Estimates from a network trained on simulations for known or invented materials (not simulated directly).

When a-Al<sub>0.39</sub>Nb<sub>0.35</sub>Si<sub>0.26</sub>O<sub>1.98</sub> is calculated with ML-r²SCAN+rVV10 (remark: a learned potential made the glass), the density is 3.38 g/cm³.